Output of a DFT surrogate for possibly hypothetical materials (not first-principles results).

- Zn0.6875Cd0.3125S/Si0.34375Ge0.625Sn0.03125 on GaAs(001): ML-HSE06+SOC (remark: this method failed a lab check) conduction-band edge of the second layer above that of the first layer 0.1 eV
- In0.8125Ga0.1875As0.875Sb0.125/GaAs0.375Sb0.625 on In0.75Al0.25As(001): ML-HSE06+SOC (remark: this method failed a lab check) conduction-band edge of the second layer above that of the first layer 0.6 eV
- GaSb<sub>0.1875</sub>As<sub>0.8125</sub>/InP heterojunction, (110) orientation, at the in-plane lattice constant of In<sub>0.75</sub>Al<sub>0.25</sub>P: ML-HSE06+SOC (remark: this method failed a lab check) conduction-band edge of the second layer above that of the first layer 0.1 eV
- Al<sub>0.8125</sub>In<sub>0.1875</sub>P/Ge<sub>0.71875</sub>Si<sub>0.28125</sub> heterojunction, (110) orientation, at the in-plane lattice constant of Ge: ML-HSE06+SOC (remark: this method failed a lab check) conduction-band edge of the second layer above that of the first layer 0.0 eV
- AlP<sub>0.25</sub>As<sub>0.75</sub>/Al<sub>0.8125</sub>Ga<sub>0.1875</sub>As<sub>0.3125</sub>P<sub>0.6875</sub> heterojunction, (110) orientation, at the in-plane lattice constant of GaAs: ML-HSE06+SOC (remark: this method failed a lab check) conduction-band edge of the second layer above that of the first layer 0.0 eV
- InP<sub>0.75</sub>As<sub>0.25</sub>/Cd<sub>0.9375</sub>Zn<sub>0.0625</sub>Se heterojunction, (001) orientation, at the in-plane lattice constant of InP: ML-HSE06+SOC (remark: this method failed a lab check) conduction-band edge of the second layer above that of the first layer -0.2 eV
- In<sub>0.4375</sub>Al<sub>0.5625</sub>As<sub>0.875</sub>P<sub>0.125</sub>/Ge heterojunction, (001) orientation, at the in-plane lattice constant of GaSb: ML-HSE06+SOC (remark: this method failed a lab check) conduction-band edge of the second layer above that of the first layer -0.6 eV
- InP<sub>0.75</sub>As<sub>0.25</sub>/InSb<sub>0.125</sub>As<sub>0.875</sub> heterojunction, (001) orientation, at the in-plane lattice constant of InP: ML-HSE06+SOC (remark: this method failed a lab check) conduction-band edge of the second layer above that of the first layer -0.3 eV
- Ga<sub>0.25</sub>Al<sub>0.75</sub>N/Al<sub>0.875</sub>In<sub>0.125</sub>N heterojunction, (0001) orientation, at the in-plane lattice constant of GaN: ML-HSE06+SOC (remark: this method failed a lab check) conduction-band edge of the second layer above that of the first layer -0.3 eV
- Al<sub>0.1875</sub>Ga<sub>0.8125</sub>As<sub>0.8125</sub>P<sub>0.1875</sub>/Al<sub>0.25</sub>In<sub>0.75</sub>P heterojunction, (110) orientation, at the in-plane lattice constant of GaAs: ML-HSE06+SOC (remark: this method failed a lab check) conduction-band edge of the second layer above that of the first layer 0.0 eV
- In0.625Al0.375Sb0.6875P0.3125/In0.375Al0.125Ga0.5As on InP(001): ML-HSE06+SOC (remark: this method failed a lab check) conduction-band edge of the second layer above that of the first layer -0.6 eV
- InP/Ga<sub>0.5625</sub>Al<sub>0.4375</sub>As heterojunction, (001) orientation, at the in-plane lattice constant of In<sub>0.375</sub>Al<sub>0.625</sub>As: ML-HSE06+SOC (remark: this method failed a lab check) conduction-band edge of the second layer above that of the first layer 0.4 eV